Surrogate-model predictions

Within estimated HSE06, Cu on Hf's site next to Si on Hf's site in HfO2 in Pca21 is found to have an energy gain upon Cu_Hf(0) + Si_Hf(+1) → Cu_Hf–Si_Hf(+1) of 0.93 eV.